Compound, Symmetry, System, Method, Remark, Result
GaP5, Pbam, -, ML-r2SCAN+rVV10, -, predicted E_gap 0.11 eV
Er0.6Sc0.4O1.5 in contact with GaN, -, -, ML-r2SCAN with hybrid band edges, a learned potential made the glass; this method failed a lab check; 4f levels left out, barrier height for electrons going from GaN to Er0.6Sc0.4O1.5 1.51 eV
BaSrIn2Se5(081), Cmc2_1, -, ML-r2SCAN+rVV10, -, valence band maximum below the vacuum level 5.21 eV
cubic BN, -, Li interstitial, ML-HSE06, further charges may be stable, (+1/0) level relative to the valence band maximum 5.85 eV
F-43m BP(110) on Im-3 IrAs3(100), -, -, ML-r2SCAN+rVV10, this method failed a lab check, interface separation energy 1.67 J/m²
"junction between PbHf0.75Sn0.25O3 and PbHfO3, (001) orientation, at the in-plane lattice constant of PrScO3", -, -, an ML model of a dielectric-dependent hybrid with spin–orbit coupling, this method failed a lab check, barrier height for electrons going from PbHf0.75Sn0.25O3 to PbHfO3 0.13 eV
Yb7Pd3, P63mc, -, ML-r2SCAN, -, K0 40.6 GPa
Hf3U9Mo4, Cm, -, ML-r2SCAN, without LO-TO splitting, top zone-centre optical mode 207 1/cm
Pnma CaZrO3(100) on P-31m SrSb2O6(11-20), -, -, ML-r2SCAN+rVV10 with HSE06 band edges, -, barrier height for holes going from CaZrO3 to SrSb2O6 0.79 eV
Sc3O5, Cmcm, -, ML-r2SCAN, -, formation enthalpy -3.54 eV/atom
"ZrOs/Si(111), with Bi segregation", -, -, ML-r2SCAN, -, specific interfacial energy 0.82 J/m²
TbZn27Ga21Fe2Ru28, Cmc21, -, ML-r2SCAN, -, formation enthalpy -0.25 eV/atom
Sc8Ta3Al2Ga3Ag2, R-3m, -, ML-r2SCAN, -, predicted E_gap 0.00 eV
Zr4NbMo12SbO48, P3, -, ML-r2SCAN+rVV10, -, predicted E_gap 2.09 eV
"junction between BiLuO3 and Ba0.5Sr0.5ZrO3, (001) orientation, at the in-plane lattice constant of LaGaO3", -, -, an ML model of a dielectric-dependent hybrid with spin–orbit coupling, this method failed a lab check, barrier height for electrons going from BiLuO3 to Ba0.5Sr0.5ZrO3 0.45 eV
Co(10-10)/1L SnO junction, -, -, ML-r2SCAN+rVV10, -, unrelaxed work of adhesion 1.62 J/m²